{"compound": "SbSe", "space_group": "Fm-3m", "method": "ML-r2SCAN", "estimated band gap [eV]": 0.00}
{"compound": "ZrCaGeO5", "space_group": "P-1", "system": "fluorine-on-oxygen substitution (FO)", "method": "ML-DD-RSH-CAM", "remark": "further charges may be stable", "trap level E_t − E_v (0/+) [eV]": 5.90}
{"compound": "amorphous lanthanum zirconium phosphorus oxide (Zr/(La+Zr+P) = 0.38, P/(La+Zr+P) = 0.12)", "method": "ML-r2SCAN+rVV10", "remark": "a learned potential made the glass", "Young's modulus of elasticity [GPa]": 91}
{"compound": "ScZn2", "space_group": "Immm", "system": "(015) surface", "method": "ML-r2SCAN", "E_vac − E_F [eV]": 3.76}
{"compound": "orthorhombic YGe3(010) on an orthorhombic SrBi2Ta2O9(100) substrate", "method": "ML-r2SCAN+rVV10 with HSE06 band edges", "remark": "this method failed a lab check", "n-type Schottky barrier height [eV]": 0.64}
{"compound": "Zr3SiO(110) surface", "space_group": "Cmcm", "method": "ML-r2SCAN", "surface formation energy [J/m^2]": 1.88}
{"compound": "Fe2CuKS4", "space_group": "Cc", "system": "antisite potassium on the sulfur sublattice (KS), optimal growth conditions for forming the defect", "method": "ML-r2SCAN with HSE06 band edges", "remark": "further charges may be stable", "midgap formation energy [eV]": 2.47}
{"compound": "AlP0.9375As0.0625/Ga0.4375Al0.5625P, (001) orientation, at the in-plane lattice constant of In0.125Ga0.875P", "method": "ML-HSE06 + spin-orbit coupling", "remark": "this method failed a lab check", "VBO (AlAs0.0625P0.9375 − Al0.5625Ga0.4375P) [eV]": -0.23}
{"compound": "V7Al6MgO20", "space_group": "P1", "method": "ML-r2SCAN+U", "estimated band gap [eV]": 0.72}
{"compound": "Al2PtZr6", "space_group": "P-62m", "method": "ML-r2SCAN", "formation enthalpy [eV per atom]": -0.53}
{"compound": "F-43m BN(110) on R-3m BaGeF6(11-20)", "method": "ML-r2SCAN+rVV10 with HSE06 band edges", "VBO (BN − BaGeF6) [eV]": 3.90}
{"compound": "Mn2BiSb", "space_group": "Pnma", "method": "ML-r2SCAN+rVV10", "shear modulus G [GPa]": 28.5}